Estimated by a model fitted to DFT

[surrogate HSE06] 3C-SiC (F-43m), complex of a B atom occupying a Si site and a Sn_C substitution (remark: shallow levels aren't counted): 0/-1 level below the conduction band minimum = 0.71 eV
[surrogate HSE06] wurtzite gallium mononitride (#186), S replacing N adjacent to vanadium in an interstitial position (remark: shallow levels aren't counted): (+2/+1) CTL below the CBM = 0.91 eV
[ML-estimated HSE06] diamond-cubic Ge (Fd-3m), Zn_Ge-Zn_Ge complex (remark: shallow levels aren't counted): E_C − ε(-2/-3) = 0.26 eV
[ML-estimated HSE06] α-Al2O3, Ca_Al-O_i pair (remark: shallow levels aren't counted): CBM-referenced depth of ε(-1/-3) = 3.46 eV
[surrogate HSE06] zinc-blende GaAs, nearest-neighbour configuration of substitutional Si on the Ga site and an interstitial Be atom (remark: shallow levels aren't counted): distance of the +3/+1 level below the conduction band = 0.86 eV